CaCrO4 (space group I41/a), Ca migration by the interstitial mechanism, charge: 2, path: the easiest | ML-r²SCAN on a learned potential's paths | diffusion barrier: 0.54 eV
CaSb2O4 (space group P42/mbc), Sb migration by the vacancy mechanism, charge: 1, path: the easiest | ML-HSE06 on a learned potential's paths | diffusion barrier: 0.92 eV
triclinic Ag4P3Se4 (space group P-1), Se diffusing interstitially, path: the easiest | ML-HSE06 on a learned potential's paths | diffusion barrier: 0.54 eV
Y2Hf2O7 (space group C2/m), O migration by the vacancy mechanism, charge: -2, path: the easiest | ML-r²SCAN on a learned potential's paths | diffusion barrier: 0.71 eV
Sc2Ti2O7 (space group Fd-3m), O migration by the vacancy mechanism, charge: -2, path: the easiest | ML-r²SCAN on a learned potential's paths | diffusion barrier: 0.42 eV
bunsenite (nickelous oxide), v_O migration, ion charge: -2, path: the easiest | ML-HSE06 on a learned potential's paths | diffusion barrier: 2.61 eV
Li3Eu3Y8Se15S2 (space group Pm), Se migration by the vacancy mechanism, path: the easiest | ML-r²SCAN on a learned potential's paths | diffusion barrier: 1.18 eV
rhombohedral LaAlSi3O9 (space group R3m), La diffusing interstitially, ion charge: 2, path: the easiest | ML-HSE06 on a learned potential's paths | diffusion barrier: 2.79 eV
tetragonal ScZn2Ge (space group P4/mmm), Zn diffusing interstitially, path: the easiest | ML-r²SCAN on a learned potential's paths | diffusion barrier: 0.03 eV
rhombohedral elemental sulfur (space group R-3), v_S migration, ion charge: 3, path: the easiest | ML-HSE06 on a learned potential's paths | diffusion barrier: 0.71 eV
tetragonal Zn3InAlN4 (space group I-4m2), v_Zn migration, ion charge: 2, path: the easiest | ML-HSE06 on a learned potential's paths | diffusion barrier: 1.15 eV
CaZr2O4 (space group Cmcm), O migration by the interstitial mechanism, charge: -2, path: the easiest | ML-HSE06 on a learned potential's paths | diffusion barrier: 0.77 eV
tetragonal aluminium orthovanadate (space group I41/amd), O diffusing interstitially, path: the easiest | ML-r²SCAN on a learned potential's paths | diffusion barrier: 0.88 eV
Ga2TiO5 (space group C2/c), O migration by the interstitial mechanism, charge: -2, path: the easiest | ML-r²SCAN on a learned potential's paths | diffusion barrier: 0.77 eV
CaCr2O6 (space group C2/m), O migration by the vacancy mechanism, charge: -2, path: the easiest | ML-r²SCAN+U on a learned potential's paths | diffusion barrier: 0.53 eV
monoclinic Pb2Ti3O8 (space group C2/m), v_Pb migration, ion charge: 2, path: the easiest | ML-r²SCAN+rVV10 on a learned potential's paths | diffusion barrier: 1.00 eV